Approximate values: calculated results with some random noise added.

The dopant energy at the interface relative to that in bulk Si0.5Ge0.5 for the Si0.5Ge0.5/Si(001) interface containing H interstitials (1.69 × 10¹⁴ atoms per square centimeter) (remark: the alloy is an ordered stand-in), according to approximate HSE06, is -0.2 eV.
Property: dopant energy at the interface relative to that in bulk Al0.25Ga0.75As; system: the Ge-on-Al or Ge-on-Ga substitutional defect at the interface of Al0.25Ga0.75As on (001) GaAs (1.56 × 10¹⁴ atoms per square centimeter); approximate HSE06 value: 0.03 eV.
The approximate r2SCAN prediction for the dopant energy at the interface relative to that in bulk In0.5Al0.5As of Ga in place of Al or In at the interface of In0.5Al0.5As on InP(001) (0.72×10¹⁴ per cm²) is about -0.11 eV.
The short answer is that the approximate r2SCAN dopant energy at the interface relative to that in bulk Si0.5Ge0.5 for P in place of Ge or Si at the interface of Si0.5Ge0.5 on Si(110) (0.6×10¹⁴ per cm²) (remark: the alloy is an ordered stand-in) is about 0.0 eV.
Note on interstitial Cu at the Ge/Si(111) interface (1.95 × 10¹⁴ atoms per square centimeter) (remark: another sort of site lies lower): solute segregation energy ΔE_seg referenced to a bulk-like site in Si with approximate r2SCAN is about 0.0 eV.
The approximate HSE06 number for the dopant energy at the interface relative to that in bulk GaAs of the GaAs/Ge(110) interface containing Cu interstitials (1.46 × 10¹⁴ atoms per square centimeter) (remark: another sort of site lies lower) is about -0.2 eV.
Checked the approximate r2SCAN dopant energy at the interface relative to that in bulk In0.5Al0.5As for the N-on-As or N-on-P substitutional defect at the interface of In0.5Al0.5As on (001) InP (0.72 × 10¹⁴ atoms per square centimeter) and got about 0.2 eV.
Method: approximate HSE06; property: solute segregation energy ΔE_seg referenced to a bulk-like site in Si; structure: B_Ge or B_Si at the Si0.5Ge0.5/Si(111) interface (1.95 × 10¹⁴ atoms per square centimeter) (remark: the alloy is an ordered stand-in); value: -0.25 eV.
Evaluating the dopant energy at the interface relative to that in bulk GaSb for B in place of Ga at the interface of InAs on GaSb(001) (1.33×10¹⁴ per cm²) with approximate HSE06 gives about 0.11 eV.
At the approximate HSE06 level, the dopant energy at the interface relative to that in bulk GaN for an interstitial fluorine atom at the interface of Al0.25Ga0.75N grown on (0001)-oriented GaN (2.85 × 10¹⁴ atoms per square centimeter) is -0.10 eV.
Going by approximate HSE06, the solute segregation energy ΔE_seg referenced to a bulk-like site in Si for In_Ge or In_Si at the Si0.75Ge0.25/Si(110) interface (1.19 × 10¹⁴ atoms per square centimeter) (remark: the alloy is an ordered stand-in) should be about -0.1 eV.
Note on substitutional Sb on Ge or Si sites at the Si/Si0.75Ge0.25(001) heterointerface (1.66 × 10¹⁴ atoms per square centimeter) (remark: the alloy is an ordered stand-in): dopant energy at the interface relative to that in bulk Si0.75Ge0.25 with approximate HSE06 is 0.0 eV.
Within approximate r2SCAN, the dopant energy at the interface relative to that in bulk Si0.75Ge0.25 for Sn in place of Ge or Si at the interface of Si0.75Ge0.25 on Si(001) (1.69×10¹⁴ per cm²) (remark: the alloy is an ordered stand-in) comes to 0.01 eV.
The short answer is that the approximate HSE06 solute segregation energy ΔE_seg referenced to a bulk-like site in Si for Tl_Ge or Tl_Si at the Si0.75Ge0.25/Si(110) interface (1.19 × 10¹⁴ atoms per square centimeter) (remark: the alloy is an ordered stand-in) is about -0.16 eV.
As for interstitial F at the Ge/Si(110) interface (0.8 × 10¹⁴ atoms per square centimeter), the solute segregation energy ΔE_seg referenced to a bulk-like site in Ge with approximate r2SCAN comes out at about 0.13 eV.
For P_Ge at the GaAs/Ge(001) heterointerface (1.55 × 10¹⁴ atoms per square centimeter), the approximate HSE06 solute segregation energy ΔE_seg referenced to a bulk-like site in Ge is -0.19 eV.
System: B in place of Al or Ga at the interface of Al0.25Ga0.75N on GaN(0001) (2.85×10¹⁴ per cm²); functional: approximate HSE06; dopant energy at the interface relative to that in bulk GaN: -0.11 eV.
